Surrogate-model predictions

Crystal, Functional, Remark, Work of separation [J m-2]
P63/mcm Zr5Ge3(10-10) on Fd-3m ZnAl2O4(110), ML-estimated r2SCAN+rVV10, this method failed a lab check: work of separation, 2.53
Pnma SrIn2O4(001) on P42/ncm AuI(001), ML-estimated r2SCAN+rVV10, -, 0.4